CsP3O6(SeO3)2 [P63]
functional: ML-r²SCAN
Debye-averaged speed of sound: 2.9 km s⁻¹

Ti2WGe [Fm-3m]
functional: ML-r²SCAN
Debye-averaged speed of sound: 2.8 km s⁻¹

Mn3SiC [Cmcm]
functional: ML-r²SCAN
Debye-averaged speed of sound: 4.3 km s⁻¹

Li8SiSnO8 [Cc]
functional: ML-r²SCAN
Debye-averaged speed of sound: 4.4 km s⁻¹

Ca2FeVC2 [P-4m2]
functional: ML-r²SCAN+rVV10
Debye-averaged speed of sound: 3.6 km s⁻¹

YSc3S6 [P21/m]
functional: ML-r²SCAN
Debye-averaged speed of sound: 3.9 km s⁻¹

Pb2AsS [P4mm]
functional: ML-r²SCAN+rVV10
Debye-averaged speed of sound: 1.7 km s⁻¹

TiCr3Al2C2 [P3m1]
functional: ML-r²SCAN
Debye-averaged speed of sound: 5.6 km s⁻¹

YMg2Zn15Ag [R-3m]
functional: ML-r²SCAN
Debye-averaged speed of sound: 2.9 km s⁻¹

LaBeCo4B3 [R3m]
functional: ML-r²SCAN
Debye-averaged speed of sound: 4.2 km s⁻¹

Sb7CoI12 [R-3]
functional: ML-r²SCAN+rVV10
Debye-averaged speed of sound: 1.5 km s⁻¹

Mn2IrGe [P4/mmm]
functional: ML-r²SCAN
Debye-averaged speed of sound: 2.9 km s⁻¹